Compound; Space group; Theory; Remark; Result
BaCa(BO3)F; Cm; ML-r²SCAN; -; hole eff. mass 2.88 m₀
NiSn(SO4)2; P1; ML-r2SCAN+U and HSE06; -; electronic dielectric constant 3.13
bilayer VTe4I; -; ML-r2SCAN+rVV10; this method failed a lab check; reversible work of separation per unit interface area 0.289 J m-2
NbOI3; C2; ML-r2SCAN+rVV10; -; shear elastic modulus 11.8 GPa